Estimates, from a fitted model

Table. ML-estimated bulk modulus [GPa].
Ca2B is 33
V2Nb is 180
V4Mn7Ge3O26 is 90
NaIn0.85Fe0.15Si3O8 is 90
Na24Au136 is 120
Ru2PdSnAl is 180
RbAlSiO4 is 54
Ta3Ge7 is 160
Fe(ClO3)3 is 23
ZrTa2O7 is 170
BaSrGa2H10 is 25
Hf2Sm2O7 is 180
GeP22 is 27
Co2CrSi is 230
Ge0.74Sn0.26 is 67
Cr2ZnTe4 is 57
HgB2O4 is 110
PdCd2O4 is 160
HgNiGd is 80
Ba2YCu2.4Co0.6O6.85 is 110
CdK2C2O6 is 52
Li2GeSe3 [Cc] is 32
Mo2CuO4 is 170
Os0.8Ta0.2O0.994 is 310